# Approximate values from a learned model for materials that may not exist (not calculations)

Ba<sub>7</sub>Fe<sub>4</sub>Mn<sub>4</sub>O<sub>24</sub>Pb (#160) was studied in ML-r2SCAN, where its ΔH<sub>f</sub> equals -2.31 eV atom⁻¹.
Within ML-r2SCAN, calcium hexafluorotitanate (#148) is found to have a ΔH<sub>f</sub> of -3.86 eV atom⁻¹.
Within ML-r²SCAN+U, CoCrO<sub>4</sub>·H<sub>2</sub>O (#15) is found to have a ΔH<sub>f</sub> of -1.39 eV atom⁻¹.
SrIrAlGa (R3m) was studied in ML-r2SCAN, where its ΔH<sub>f</sub> equals -0.66 eV atom⁻¹.
MoIr5Pt3 (P42/mcm) was studied in ML-r2SCAN, where its ΔH<sub>f</sub> equals -0.12 eV atom⁻¹.
N<sub>18</sub>Sc<sub>8</sub>Ti<sub>9</sub>Zn (#160) was studied in ML-r2SCAN, where its ΔH<sub>f</sub> equals -1.94 eV atom⁻¹.
RbGaTe2 (I213) was studied in ML-HSE06, where its ΔH<sub>f</sub> equals -0.80 eV atom⁻¹.
CrNiS<sub>4</sub>Ti (#8) was studied in ML-r²SCAN+rVV10, where its ΔH<sub>f</sub> equals -1.10 eV atom⁻¹.